Estimates only: a machine-learned model predicted what each named method would give, and no value below is a calculation or measurement. Some random noise has been added.

What does ML-predicted HSE06 give for the pair dissociation energy (energy needed to split the neutral pair into isolated neutral defects) of zinc-blende GaSb containing the Cr interstitial and the Sn_Ga substitutional defect as nearest neighbours? 0.66 eV.
According to ML-predicted HSE06, the defect-pair binding energy for a defect pair in BeO with As substituting for Be next to W at a site normally held by Be (remark: all defects neutral) equals 1.6 eV.
What does ML-predicted HSE06 give for the pair binding strength (energy by which the neutral pair lies below its separate neutral constituents) of the O-on-F substitution with the Li interstitial as its nearest neighbour in CaF2 (Fm-3m)? about 5.4 eV.
For a system consisting of bulk 2H-WSe2 containing Bi substituting for W and the Te-on-Se substitution as nearest neighbours, the ML-predicted HSE06 neutral-pair binding energy is about 0.1 eV.
Next is an extra Ni atom between lattice sites adjacent to the Ag-on-Si substitution in Si2N2O (Cmc21) (remark: all defects neutral), where ML-predicted HSE06 puts the defect-pair binding energy at 5.79 eV.
The predicted defect-defect binding energy for a single Hf interstitial as a nearest neighbour of Sb on the N sublattice in Si2N2O (Cmc21) (remark: all defects neutral), using ML-predicted HSE06, is about 0.29 eV.
We consider the nearest-neighbour pair of interstitial Sc and one O atom in an interstitial position in zinc-blende ZnS, for which the ML-predicted HSE06 pair binding strength (energy by which the neutral pair lies below its separate neutral constituents) is about 4.7 eV.
What does ML-predicted HSE06 give for the binding energy of a complex of interstitial Co and a single Se vacancy at nearest-neighbour separation in zinc-blende ZnSe (remark: all defects neutral)? about 2.10 eV.
The value we adopt for the ML-predicted HSE06 pair binding energy (neutral charge states, negative if unbound) of a complex of substitutional Zr on the In site and the Na-on-In substitution at nearest-neighbour separation in InP is 1.6 eV.
Question: For F occupying one O site immediately neighbouring one Nb atom in an interstitial position in Sc2O3 (Ia-3), what is the neutral-state binding energy in ML-predicted HSE06? Answer: -0.56 eV.
With the ML-predicted HSE06 functional, the pair binding energy (energy of the isolated neutral defects minus that of the neutral pair) for the first-neighbour pair formed by one P atom in place of a host Zn atom and substitutional Bi on the Zn site in InGaZnO4 (P2/m) works out to about 0.85 eV.
For the neutral complex binding energy for an interstitial Zr atom with a single vanadium interstitial as its nearest neighbour in SnO2, the ML-predicted HSE06 value is -0.7 eV.
